Estimates for ideal, clean interfaces

strontium nitride iodide (0001) (R-3m) on barium trisulfide (101) (P-42_1m) by surrogate r2SCAN+rVV10 => work of separation 0.31 J/m^2
P63/mmc TaS2(0001) on Fm-3m SnTe(100) by surrogate r2SCAN+rVV10 (remark: this method failed a lab check: work of separation) => work of separation 0.61 J/m^2
Zr9S2 (001) (I4_1/amd) on iridium (111) (Fm-3m) by surrogate r2SCAN+rVV10 => work of separation 5.13 J/m^2
V3S (101) (I-42m) on beryllium oxide (10-10) (P6_3mc) by surrogate r2SCAN+rVV10 (remark: this method failed a lab check: work of separation) => work of separation 1.02 J/m^2
CaGeN2 (001) (I-42d) on sodium yttrium sulfide (10-14) (R-3m) by surrogate r2SCAN+rVV10 => work of separation 1.46 J/m^2
yttrium sesquicarbide (110) (I-43d) on lanthanum fluorosulfide (001) (P4/nmm) by surrogate r2SCAN+rVV10 (remark: this method failed a lab check: work of separation) => work of separation 1.43 J/m^2
boron phosphide (110) (F-43m) on lead selenide (100) (Fm-3m) by surrogate r2SCAN+rVV10 => work of separation 0.52 J/m^2
dicobalt boride (101) (I4/mcm) on scandium monogermanide (010) (Cmcm) by surrogate r2SCAN+rVV10 => work of separation 3.39 J/m^2
tungsten mononitride (10-10) (P-6m2) on indium arsenide (100) (F-43m) by surrogate r2SCAN+rVV10 (remark: this method failed a lab check: work of separation) => work of separation 0.55 J/m^2
strontium (10-10) (P6_3/mmc) on Nb6C5 (110) (C2/m) by surrogate r2SCAN+rVV10 => work of separation 2.16 J/m^2
C2/m CuNbO3(110) on Pnma YF3(010) by surrogate r2SCAN+rVV10 => work of separation 0.77 J/m^2
I4/mcm CuAl2(110) on P-3m1 MgI2(0001) by surrogate r2SCAN+rVV10 (remark: this method failed a lab check: work of separation) => work of separation 0.3 J/m^2